rhombohedral PbTaP₃O₁₂ (space group R3c, rhombohedral) was studied in ML-r2SCAN, where its effective mass of holes equals 6.0 m_0.
Within ML-HSE06 + spin-orbit coupling, cubic Ag₂NaF₃ (space group Fm3̄m, cubic) is found to have an effective mass of holes of 3.7 m_0.